At the ML-r²SCAN+rVV10 with HSE06 band edges level, bromine on the sulfur site in GeS2 (P42/nmc) (remark: further charges may be stable) shows a transition level above valence band (0/-1) of 1.56 eV.

At the ML-r²SCAN+rVV10 level, a (1 0 -1) slab of ZnAs2 (zinc arsenide) (C2/m) shows a work function of 4.83 eV.

At the ML-r²SCAN+rVV10 level, LiFeSe2 (lithium iron selenide) (P42/mcm) shows a shear modulus of 11.7 GPa.

According to ML-DD-RSH-CAM, europium on the barium site in BaAgScSe3 (barium silver scandium selenide) (P21/m) (remark: further charges may be stable) has a transition level above valence band (+1/0) of 0.29 eV.

According to ML-r2SCAN, the HfO2–Ag3Ti interface (remark: a learned potential made the glass) has a unrelaxed work of separation of 1.75 J/m².

At the ML-r²SCAN+rVV10 with HSE06 band edges level, nitrogen on the arsenic site in SrAs (strontium arsenide) (P-62m) (under the most favorable growth conditions for the defect) (remark: further charges may be stable) shows a formation energy with Fermi level in mid gap of 2.39 eV.

According to ML-r²SCAN+rVV10 with HSE06 band edges, Sr(001) deposited on Nb2O5(110) has an electron barrier of 0.24 eV.

According to ML-HSE06, K3CeSc3Se8 (R-3m) has an estimated band gap of 1.86 eV.